Estimates from a network trained on simulations for materials that may not exist (not calculations):

Crystal & Space group & System & Functional & Remark & Result \\
\hline
SrSHCl & P63mc, hexagonal & - & ML-r2SCAN+rVV10 shifted to the HSE06 gap & - & real part of the refractive index at 589 nm with the electric field perpendicular to c 1.77 \\
AsO2F & Cc, monoclinic & - & ML-r²SCAN & - & stiffness matrix element C44 51.6 GPa \\
W2SnO8 & Cm, monoclinic & - & ML-r2SCAN+U and HSE06 & - & maximum squared thickness-shear coupling factor 9.9 % \\
Al3Ag3SnTe4Se4 & P-1 & - & ML-r2SCAN+rVV10 and r2SCAN & - & frequency of the strongest IR mode 352 cm⁻¹ \\
Ni6MnHf & Fm-3m, cubic & - & ML-r²SCAN & - & reflectance at the local minimum of the reflection spectrum 55.4 % \\
Ir2ScCa & P4/mmm, tetragonal & - & ML-r²SCAN & - & smallest principal plasma frequency 6.31 eV \\
Zr4Au3Mg & Immm, orthorhombic & - & ML-r²SCAN & - & Poisson coefficient 0.359 \\
GaZn2Al2 & P4/nmm & - & ML-r²SCAN & - & spectral reflectance R(λ) at 550 nm 84.1 % \\
ULaSe2 & R-3m, rhombohedral & - & ML-r²SCAN & - & net magnetic moment μ 0.457 μB/atom \\
Na4TeO5 & I4, tetragonal & neutral v_Te defect, Te-rich & ML-r²SCAN & - & formation energy of the unrelaxed defect 13.6 eV \\
ZnRhCoY2 & Imm2, orthorhombic & - & ML-r²SCAN & probably metallic, and in good metals electrons carry most of the heat & minimum lattice thermal conductivity κ_min 0.694 W m-1 K-1 \\
InScLa6O12 & Pbcn, orthorhombic & at 300 K & ML-r²SCAN & - & lattice thermal conductivity κl in the c direction 3.34 W m-1 K-1 \\
Li3Sc3Te22Pt6 & P3m1, trigonal & - & ML-r2SCAN+rVV10 & - & V/N 26.5 Å³ per atom \\
RhPd3Cd2HfO12 & R3m, rhombohedral & - & ML-r²SCAN & - & ρλ product along the best axis 124 ×10⁻¹⁶ Ω m² \\
Pb2SnTiO8 & Cm, monoclinic & - & ML-r2SCAN shifted to the HSE06 gap & - & photon energy hν at the 10 per micron onset of direct absorption 3.50 eV \\
In2MgLa3 & Cmmm, orthorhombic & - & ML-r²SCAN & - & universal anisotropy 3.6 \\
Cu4ScNb5 & P4/mmm, tetragonal & - & ML-r²SCAN & - & normalized volume derivative of the magnetic moment, (V/M)(dM/dV) 1.97 \\
cadmium aluminate (CdAl2O4) & P4122, tetragonal & - & ML-r²SCAN & - & IIR of the strongest band 1048 km/mol \\
SrCeCuS4 & P21/m & - & ML-r²SCAN & - & net magnetic moment μ 0.000 μB/atom \\
C6H12Cl2SnSe2 & Cmc21, orthorhombic & - & ML-r2SCAN+rVV10 and r2SCAN & - & hole Fröhlich coupling constant 3.9 \\
TiGa2Te6W2Au2 & P-1, triclinic & - & ML-r2SCAN+rVV10 & - & transverse elastic wave velocity vt 1.65 km s⁻¹ \\
Ca3MnF8 & I4/mmm & at 300 K & ML-r²SCAN & - & lattice contribution to the thermal conductivity 4.0 W m-1 K-1 \\
GaN(10-10)–Zr2Cu interface & - & - & ML-r2SCAN with HSE06 band edges & this method failed a lab check & EF − Ev at the interface 2.51 eV \\
WIn3Cu3 & Cmmm, orthorhombic & - & ML-r²SCAN & - & −ε1/ε2 at 633 nm 0.06 \\